Estimated by a model fitted to DFT

estimated r2SCAN+rVV10 predicts that Sc(0001) on Sr-ended SrMoO3(001) (cubic perovskite structure) (remark: this method has passed no lab check, and failed one on pairs that react) has an ideal work of separation of 1.86 J/m². estimated r2SCAN+rVV10 predicts that P63/mmc C(0001) on R-3m KNdTe2(0001) (remark: this method failed a lab check: work of separation) has an ideal work of separation of 0.24 J/m². estimated r2SCAN+rVV10 predicts that P21/c As2Se3(010) on Pm-3m BaSnO3(100) has an ideal work of separation of 0.41 J/m². estimated r2SCAN+rVV10 predicts that Os(0001) on C-ended Ti₃AlC(001) (antiperovskite type) (remark: this method has passed no lab check, and failed one on pairs that react) has an ideal work of separation of 4.67 J/m².